Estimated by a model fitted to DFT

estimated r2SCAN run on HfSiO4 [I41/amd], iron migration by the interstitial mechanism, zircon-type, charge +4 finished: migration barrier = 0.82 eV
surrogate HSE06 run on zinc-blende GaAs [F-43m], Al at a site normally held by Ga directly beside Br on the As sublattice finished: binding energy (positive if they attract) (Al_Ga(0) + Br_As(+2) → Al_Ga–Br_As(+2)) = 0.07 eV